Source of all values: a machine-learned model estimating the named method's output, not calculations or measurements. Some random noise has been added.

We consider As substituting for Ge located at the Ge(110)/VNi$_{3}$ boundary (remark: an idealized interface), for which the ML-predicted r²SCAN interfacial dopant segregation energy is about -1.06 eV.
Within ML-predicted r²SCAN, the segregation energy per dopant atom for the Lu/Si(111) interface with one Be atom in place of a host Si atom (remark: an idealized interface) comes to -2.06 eV.
Applied to a single P atom replacing Si at the boundary between SiGe(110) and a film of V$_{5}$Si$_{3}$ (relaxed from COD 1539602) (remark: an idealized interface), ML-predicted r²SCAN gives the interface segregation energy as -1.5 eV.
For an interstitial Sc atom at the interface between ZrGe (FeB type) and Si(001) (remark: an idealized interface), ML-predicted r²SCAN gives the interfacial segregation energy as about -3.6 eV.
Q: What is the ML-predicted r²SCAN interface segregation energy (lowest-energy interface site minus semiconductor bulk site) for interstitial Hf sitting between the TiNi$_{2}$Ga film and the SiGe(001) surface (remark: an idealized interface)? A: -3.60 eV.
The short answer is that the ML-predicted r²SCAN interface segregation energy (lowest-energy interface site minus semiconductor bulk site) for the a-CaO/Si(001) heterointerface hosting Zr at an interstitial site (remark: an idealized interface; a learned potential made the glass) is -4.60 eV.
Result for an interstitial Ru atom at the CoSi/SiGe(001) interface (remark: an idealized interface), ML-predicted r²SCAN level, segregation energy (dopant energy at the best interface site minus that inside the semiconductor): -3.3 eV.
In ML-predicted r²SCAN, the segregation energy (dopant energy at the best interface site minus that inside the semiconductor) associated with an interstitial Pt atom placed at the Sb-on-Ge(001) interface (remark: an idealized interface) is -1.8 eV.
[ML-predicted r²SCAN] The segregation energy (negative when the best interface site is more stable than a site inside the semiconductor) for a single Fe interstitial at the plane of contact between TiGe$_{2}$ (C54) and Si(111) (remark: an idealized interface) is -2.1 eV.
If ML-predicted r²SCAN is used for one Sc atom in an interstitial position at the interface of SiGe(110) with an overlayer of Tl (remark: an idealized interface), the resulting segregation energy (minimum dopant energy over interface sites minus its energy within the semiconductor) is -2.2 eV.
Applied to a single Li interstitial at the interface between NbPt$_{2}$ and Si(110) (remark: an idealized interface), ML-predicted r²SCAN gives the segregation energy (dopant energy at the best interface site minus that inside the semiconductor) as about -1.1 eV.
Modelling a-Al$_{0.8}$Y$_{0.2}$O$_{1.5}$ on Ge(001) with interstitial B at the interface (remark: an idealized interface; a learned potential made the glass) with ML-predicted r²SCAN, one finds that the segregation energy per atom (most stable interface position minus a position inside the semiconductor) is -2.15 eV.
System: P substituting for Ge at the plane of contact between Sr and Ge(111) (remark: an idealized interface); functional: ML-predicted r²SCAN; solute segregation energy (energy with the dopant at its preferred interface site less that with it in the semiconductor): about -0.9 eV.
